# A fitted model's guesses for real and hypothetical materials (not simulated directly)

ML-r2SCAN predicts that tetragonal SrPtIn5 (space group P4/mmm) has an estimated Eg (with SOC) of 0.00 eV.
ML-r2SCAN predicts that tetragonal TaRu4Au (space group P4/mmm) has an ε2^inter(2 eV) of 38.8.
ML-r2SCAN gives monoclinic Y2V9GaO27 (space group P21) (evaluated at temperature T = 300 K) a 90% thermal conductivity accumulation frequency of 363 cm^-1.
ML-r2SCAN predicts that tetragonal K2NaPu3Mn3O18 (space group P42/nnm) has a cohesion energy of 5.01 eV atom⁻¹.
ML-r2SCAN predicts that V_{W}^0 in monoclinic AgMnW2O8 (space group P2/c) (W-rich regime) has a defect formation energy without geometry optimisation of 17.6 eV.
ML-r²SCAN+U shifted to the HSE06 gap predicts that orthorhombic Rb3Co3Mo3Pb2F22 (space group I222) has an estimated energy difference ΔE (absorption onset minus band gap) of 0.316 eV.
ML-r2SCAN predicts that cubic Ca4SiP4 (space group P-43n) has a ρ of 2.49 g/cm³.
ML-r2SCAN predicts that monoclinic Sr6YSc2Sn3Pd10 (space group P21/m) has an ε2^inter(0.75 eV) of 37.3.
ML-r2SCAN predicts that tetragonal Ga3NiPd2 (space group I4/mmm) has a spin polarisation of the current of 19 %.
ML-r²SCAN+rVV10 gives tetragonal SrIn3Bi (space group I4mm) an ε2^inter(5 eV) of 3.89.
ML-r²SCAN+rVV10 gives tetragonal Cu15In4CrS20 (space group I-4) a net magnetization of 0.034 T.
ML-r2SCAN predicts that rhombohedral ThPd3Al7 (space group R-3c) has a reflectance (λ = 650 nm) of 56.8 %.